| Crystal | Symmetry | Case | Functional | Remark | Result |
|---|---|---|---|---|---|
| amorphous Al0.5Nd0.5O0.7Ga0.7 on 4H-SiC | - | - | ML-r2SCAN with hybrid band edges | a learned potential made the glass; this method failed a lab check; 4f levels left out | electron barrier -0.1 eV |
| orthorhombic PtRh2Mg | Imma | - | ML-r²SCAN | - | plasma frequency 5.7 eV |
| cubic SnMg3Te | Pm-3m | Mg self-interstitial (Mg_i), in the growth regime where the defect forms most readily | ML-r2SCAN with HSE06 band edges | further charges may be stable | formation energy with Fermi level in mid gap 1.0 eV |
| I4/mcm CuAl2(110) on Fm-3m MgO(100) | - | - | ML-r2SCAN+rVV10 | this method failed a lab check | work of separation 0.8 J/m² |
| K2Ba2GaGe2 | R-3m | - | ML-r²SCAN | without LO-TO splitting | top optical phonon 236 cm-1 |
| a-Ge–Si–As–Se (24 at.% Ge, 20 at.% Si, 23 at.% As and 33 at.% Se) | - | - | an ML model of a learned potential | - | density 4.1 g/cm³ |
| monoclinic Zn2ScSr6 | C2/m | - | ML-r²SCAN | - | bulk modulus 17 GPa |
| rhombohedral Rh3Na3GeO8 | R-3m | - | ML-r²SCAN | - | electronic permittivity by r2SCAN 4.9 |
| In0.375Ga0.625As/Al0.25Ga0.75As on GaAs(110) | - | - | ML-HSE06 with spin–orbit coupling | this method failed a lab check | hole barrier from the first layer into the second 0.3 eV |
| Fm-3m BaO(100) on I-42m NiSi3P4(100) | - | - | ML-r2SCAN+rVV10 with HSE06 band edges | - | valence offset (film less substrate) -1.5 eV |
| Li4WO5 | P-1 | interstitial Nb | ML-DD-RSH-CAM | further charges may be stable | transition level above valence band (+1/0) 5.3 eV |
| monoclinic Ba6Te3SeS2 (10-1) | P2 | from the bulk band edges | ML-HSE06 | - | ionization energy 4.7 eV |
| amorphous SiO2/HfO2 with an oxide layer of Ta, at 10.9×10¹⁴ cations/cm² | - | - | ML-r²SCAN | a learned potential made the glass; this method failed a lab check; the HfO2 is largely crystalline | threshold shift -0.22 V |
| orthorhombic PrBaKTeS2 | Cmcm | F dopant on a S site (F_S) | ML-HSE06 | further charges may be stable; 4f levels left out | transition level above valence band (+1/0) 2.0 eV |
| LiZn(100) [Fd-3m] covered by MoP(10-10) [P-6m2] | - | - | ML-r2SCAN+rVV10 | this method failed a lab check | work of separation 2.2 J/m² |
| monoclinic C8H10BrN3O2 | Cc | - | ML-HSE06, on the structure from r2SCAN | - | electronic permittivity 2.8 |
| Sc5Zr2AlC6O2 | P4/mmm | - | ML-r²SCAN | - | energy of formation -1.4 eV/atom |
| cubic HfP2O7 | Pa-3 | - | ML-r²SCAN | - | hole mass 7 m_e |
| tetragonal NiLi2Rb3Ge10 | P4/n | - | ML-BEEF-vdW | - | energy of formation -0.1 eV/atom |
| tetragonal ZnCaC3S2N4 | P-4 | N vacancy (V_N) | ML-DD-RSH-CAM | further charges may be stable | transition level above valence band (+1/0) 3.6 eV |
| HfTiO2 | P1 | (1-11) surface | ML-BEEF-vdW, on RPBE's structures | - | adsorption energy of H by BEEF-vdW -0.9 eV |
| monoclinic C7H5N4Tl | C2/c | - | ML-r2SCAN+rVV10 | - | bulk modulus 15 GPa |
| orthorhombic Sn4CuY2 | Amm2 | - | ML-revTPSS | - | estimated band gap 0.0 eV |
| tetragonal Pd4LaSb4 | I4/m | - | ML-r2SCAN+rVV10 | - | plasma frequency 3.2 eV |
| In0.125Al0.875As0.5625Sb0.4375/In0.5625Al0.4375As on InP(001) | - | - | ML-HSE06 with spin–orbit coupling | this method failed a lab check | hole barrier from the first layer into the second 0.3 eV |
| MoPdAu4 | C2/m | - | ML-r²SCAN | - | plasma frequency 4.5 eV |
| monoclinic Pd6Zn11Al2Y3 | C2 | - | ML-r²SCAN | - | energy of formation -0.6 eV/atom |
| CdS(10-10) [P63mc] covered by InGaAs2(100) [P-4m2] [zincblende (110)] | - | - | ML-r2SCAN+rVV10 | this method failed a lab check | work of separation 0.7 J/m² |
| Ru(0001) on Al-ended V2AlC(0001) (211 MAX structure) | - | - | ML-r2SCAN+rVV10 | this method failed a lab check | work of separation 4.9 J/m² |
| trigonal Mg2GeCSe2O12 | P-31c | - | ML-r²SCAN | - | static permittivity 8 |
| Tl4TiSnO6 | Pmn21 | at 300 K | ML-r2SCAN+U | - | isotopically pure lattice thermal conductivity 0.8 W/(m K) |
| Fe(110) on LaInO3(001) (orthorhombic perovskite structure) | - | - | ML-r2SCAN+rVV10 | this method failed a lab check | work of separation 2.3 J/m² |